Estimates for ideal, clean interfaces

According to surrogate r2SCAN+rVV10, R3m MoS2(0001) on R-3m Sb2Te3(0001) has a work of separation of 0.3 J/m2. At the surrogate r2SCAN+rVV10 level, I4/mmm TiAl3(101) on Pm-3m SrTiO3(100) (remark: this method failed a lab check: work of separation) shows a work of separation of 2 J/m2.